# Machine-learning estimates

| formula | space group | case | functional | remark | result |
|---|---|---|---|---|---|
| Al3Co on amorphous ZrO2 with 7 O/nm² between them | - | - | ML-DFT-r2SCAN | a learned potential made the glass; this method failed a lab check | WF_eff 3.58 eV |
| bilayer P₂S₃ (space group 2) | - | - | ML-r2SCAN+rVV10 | this method failed a lab check | work of adhesion 0.231 J m-2 |
| KSrVO4 | P212121 | at 300 K | ML-DFT-r2SCAN | - | lattice contribution to thermal conductivity in the isotopically pure limit 1.38 W/m-K |
| Al₂O₃ | R3̄c | aluminum-site magnesium | ML-DFT-HSE06 | further charges may be stable | transition level ε(0/-) measured from the VBM 0.69 eV |
| CaH₂ | Pnma | - | ML-DFT-r2SCAN | - | hole eff. mass 1.26 m_e |
| SrZrO₃/BaₓCa₁₋ₓTiO₃ (x = 0.5), strained to GdScO₃ (001) | - | - | an ML model of a dielectric-dependent hybrid+SOC | this method failed a lab check | CBO (Ba₀.₅Ca₀.₅TiO₃ − SrZrO₃) -1.79 eV |
| LiGdW2S8 | P2/c | (100) surface | ML-DFT-r2SCAN | - | valence band maximum below the vacuum level 6.07 eV |
| Rh2Sn on Si(001), with segregated N | - | - | ML-DFT-r2SCAN | - | interface energy -0.81 J m-2 |
| Y3Ag3HfTe8 | R-3m | - | ML-evGW0 | - | predicted electronic band gap 1.36 eV |
| Sr₅GaFeNi | P4/mmm | - | ML-DFT-r2SCAN | - | shear modulus of elasticity 14.5 GPa |
| ZnCoO₂ | Pca2₁ | (0 1 0) surface | ML-DFT-r2SCAN | - | valence band maximum below the vacuum level 4.90 eV |
| LiB₃O₅ | Pna2₁ | - | ML-DFT-r2SCAN | - | static relative permittivity 5.63 |
| In₀.₁₈₇₅Ga₀.₈₁₂₅As₀.₅₆₂₅P₀.₄₃₇₅/In₀.₀₆₂₅Al₀.₅₆₂₅Ga₀.₃₇₅As₀.₃₁₂₅P₀.₆₈₇₅, strained to GaP₀.₈₇₅Sb₀.₁₂₅ (110) | - | - | ML-HSE06+SOC | this method failed a lab check | CBO (In₀.₀₆₂₅Al₀.₅₆₂₅Ga₀.₃₇₅As₀.₃₁₂₅P₀.₆₈₇₅ − In₀.₁₈₇₅Ga₀.₈₁₂₅As₀.₅₆₂₅P₀.₄₃₇₅) -0.10 eV |
| Pb₂Ti₃O₈ | C2/m | manganese interstitial | ML-DFT-HSE06 | further charges may be stable | transition level ε(+/0) measured from the VBM 2.27 eV |
| Sc₃GaO₆ | R3̄ | gallium-site magnesium | ML-DD-RSH-CAM | further charges may be stable | transition level ε(0/-) measured from the VBM 1.60 eV |
| CdW on amorphous HfO2 | - | - | ML-DFT-r2SCAN | a learned potential made the glass; this method failed a lab check | WF_eff 3.81 eV |